Within ML-r2SCAN+rVV10, OsH₂Br₆ in C2/c is found to have an estimated band-gap energy (incl. SOC) of 0.4 eV.

Be₂MnTiO₅ in Ima2 was studied in ML-r2SCANh, where its site magnetic moment (max.) equals 4 Bohr magnetons.

Within ML-r²SCAN, a neutral Mg vacancy in K₃Ta₄Mg₁₂ in Im3̄m is found to have a vacancy-induced Δμ_tot of 0.00 Bohr magnetons.

O on Sb's site in Ca2AuSb in Fm-3m was studied in ML-HSE (remark: further charges may be stable), where its charge-state transition level (0/-1) under the CBM equals 0.3 eV.

LaNbN₂ in Pnma was studied in ML-r²SCAN, where its universal anisotropy index (5G_V/GR + KV/KR − 6) equals 0.10.

Within ML-HSE, Sb replacing Te in HgCd₂Te₂Se in Cmc2₁ (remark: further charges may be stable) is found to have a charge-state transition level (0/-1) under the CBM of 0.8 eV.

Ba₃Rh₄Zn₄ in I4̄3m was studied in ML-r²SCAN, where its imaginary part of the interband dielectric function at 0.75 eV equals 43.

SrV₂O₆ (strontium metavanadate) in C2/m (300 K) was studied in ML-r²SCAN, where its κph with boundary scattering for 100 nm grains equals 2.5 W/m-K.

ordered Hf₀.₇₅Zr₀.₂₅N in C2 was studied in ML-r²SCAN, where its Drude plasma energy (maximum over directions) equals 7.5 eV.

Ti₆Mn₃CoBi₂Pd₁₈ in P31m was studied in ML-r²SCAN, where its reflectance (λ = 450 nm) equals 56 %.

Within ML-r²SCAN, Zr₄RhAu₃ in P4mm is found to have a Pugh's ratio B/G of 3.3.

Within ML-r²SCAN, Zn2In4Bi3Au6 in P2/m is found to have a reflectance (λ = 450 nm) of 72 %.

Within ML-r2SCAN+U, K2CoCu3Pt4F30 in R3m is found to have a volume magnetization μ0M of 0.09 T.

Ta2VMo3 in P4/mmm was studied in ML-r²SCAN, where its reflectance (λ = 550 nm) equals 54 %.

Within ML-HSE, Tl₂PbPuS₄ in P2/m is found to have an estimated Eg (direct) of 1.0 eV.

KC₄N₅ in P2₁/c was studied in ML-r2SCAN shifted to the HSE06 gap, where its threshold energy for direct absorption of 10 per micrometer equals 5.3 eV.

Within ML-r²SCAN, Al₄Cu in C2/m is found to have an imaginary part of the interband dielectric function at 1 eV of 63.

Cs₂SnBi₂O₆ in P3̄m1 was studied in ML-r2SCAN+SOC, where its valence-band spin-splitting coefficient α equals 0.000 eV Å.

Li₂Mg₂Te₂S in C2/m was studied in ML-HSE, where its estimated Eg^dir (with SOC) equals 3.3 eV.

Within ML-r2SCAN+rVV10 shifted to the HSE06 gap, Rb₂MoSe₃ in P2₁/m is found to have a Δn(589 nm) of 0.9.

C₈O₁₆Ra₄S₄Lu in Cmcm was studied in ML-r2SCAN+rVV10, where its E(VB) − E(VB−1) equals 0.01 eV.

C₁₈H₃₄CoN₄O₁₄ in P1̄ was studied in ML-r2SCAN+rVV10 shifted to the HSE06 gap, where its threshold energy for direct absorption of 10 per micrometer equals 5.4 eV.

Within ML-r²SCAN, La₂YC₆ in C2/m is found to have an average interband ε₂ between 800 and 2500 nm of 5.

Within ML-HSE, Ba₆O₄(AlO₃)(BrO₃) in Pmmn is found to have an estimated Eg^dir (with SOC) of 4.3 eV.